Surrogate-model predictions

## Pm-3m BaSnO3(100) on R-3 NaBiO3(0001)
ML-estimated r²SCAN+rVV10 results
work of separation W_sep: 0.73 J m⁻²

## P42/mnm CrO2(110) on Im-3 IrAs3(110)
ML-estimated r²SCAN+rVV10 results
remark: this method failed a lab check: work of separation
work of separation W_sep: 1.5 J m⁻²

## CuZn(110)/brookite-structured TiO2(110) interface
ML-estimated r²SCAN+rVV10 results
remark: this method failed a lab check: a work of adhesion's change between two substrates
work of separation W_sep: 0.59 J m⁻²

## Na(110)/PbTe(110) stack
ML-estimated r²SCAN+rVV10 results
remark: this method failed a lab check: work of separation
work of separation W_sep: 0.71 J m⁻²

## ThTe(110)/CaTi2O4(001) stack
ML-estimated r²SCAN+rVV10 results
work of separation W_sep: 1.47 J m⁻²

## PtAl(110)/RuSi(100) stack
ML-estimated r²SCAN+rVV10 results
remark: this method failed a lab check: work of separation
work of separation W_sep: 3.44 J m⁻²

## Im-3m Mo(100) on Fm-3m YB12(110)
ML-estimated r²SCAN+rVV10 results
work of separation W_sep: 5.11 J m⁻²

## Immm V3B4(001) on P63/mmc InGaO3(11-20)
ML-estimated r²SCAN+rVV10 results
remark: this method failed a lab check: work of separation
work of separation W_sep: 2.97 J m⁻²

## Ga(111)/NiO(100) stack
ML-estimated r²SCAN+rVV10 results
remark: this method failed a lab check: work of separation
work of separation W_sep: 0.94 J m⁻²

## TiSi2(001) (Cmcm)/PaN(111) stack
ML-estimated r²SCAN+rVV10 results
work of separation W_sep: 3.28 J m⁻²

## F-43m TmNiSb(110) on Fd-3m La2Zr2O7(110)
ML-estimated r²SCAN+rVV10 results
work of separation W_sep: 1 J m⁻²

## Nb3Pt(110)/Yb3Si5(10-11) stack
ML-estimated r²SCAN+rVV10 results
work of separation W_sep: 3.68 J m⁻²